| crystal | symmetry | functional | piezoelectric coefficient d33 maximized over crystal orientation [pC/N] |
|---|---|---|---|
| Li₂CdGeSe₃S | Cm, #8 | ML-r²SCAN | 5.1 |
| rubidium peroxide (Rb₂O₂) | P6̄2m, #189 | ML-r²SCAN | 3.5 |
| AlKAsSe₄ | I4̄, #82 | ML-r2SCAN+rVV10 and r2SCAN | 16.1 |
| DyBi₂ScO₆ | R3, #146 | ML-r²SCAN | 94.4 |
| Y₃GaS₆ | Cmc2₁, #36 | ML-r²SCAN | 1.5 |
| FeBi₂ScO₆ | R3, #146 | ML-r²SCAN | 79.1 |
| Cr₃FeBr₈ | P1, #1 | ML-PBEsol+U | 4.8 |
| Cu₂CdGeTeS₃ | Cm, #8 | ML-r²SCAN | 3.2 |
| SrCo₂Nb₂O₈ | I4₁cd, #110 | ML-r2SCAN+U and HSE06 | 10.5 |
| Ac₃Ag₃As₄ | I4̄3d, #220 | ML-r²SCAN | 4.1 |
| CdAl₄S₇ | Pmn2₁, #31 | ML-r2SCAN+rVV10 and r2SCAN | 4.5 |
| CaGaAsO | P6₃mc, #186 | ML-r²SCAN | 6.6 |
| YLu6InO12 | P1 | ML-r²SCAN | 0.8 |
| LiGa2O4 | I-42d | ML-r2SCAN and HSE06 | 3.0 |
| Ge₃Bi₄ | I4̄3d, #220 | ML-r2SCAN+rVV10 and r2SCAN | 6.5 |
| barium iodate (Ba(IO₃)₂) | P2₁, #4 | ML-r2SCAN and HSE06 | 33.0 |
| Ca₃MgSi₅O₁₄ | P321, #150 | ML-r²SCAN | 0.9 |
| ZnCdSi₂As₄ | Cmm2, #35 | ML-r²SCAN | 0.8 |
| ScHfSbO₆ | P4₂nm, #102 | ML-r²SCAN | 0.9 |
| BiYSe₃ | R3c, #161 | ML-r²SCAN | 22.5 |
| LaBi3Sc4O12 | Cc | ML-r²SCAN | 39.8 |
| Y₄Ge₃O₁₂ | P1, #1 | ML-r²SCAN | 12.4 |
| MgHfIrAl | F4̄3m, #216 | ML-r²SCAN | 3.3 |
| Na2O2 | P-62m | ML-r²SCAN | 2.3 |
| MgCd3Se2S2 | R3 | ML-r2SCAN+rVV10 and r2SCAN | 7.7 |
| CuGaIn₄Se₈ | P4̄2m, #111 | ML-r²SCAN | 5.1 |
| Ca₃Ru₂AuO₉ | C2, #5 | ML-r2SCAN+U and HSE06 | 10.4 |
| Ag₂Sn₂TiS₄ | P2₁, #4 | ML-r²SCAN | 18.8 |
| Li₂NiSe₂ | Cmc2₁, #36 | ML-r²SCAN | 4.9 |
| MgMnSe₂O₉ | R3m, #160 | ML-r²SCAN | 2.8 |
| Zn₂Si₂As₃Sb | C2, #5 | ML-r²SCAN | 1.3 |
| PRuO₃ | C222₁, #20 | ML-r2SCAN+U and PBEsol+U | 2.1 |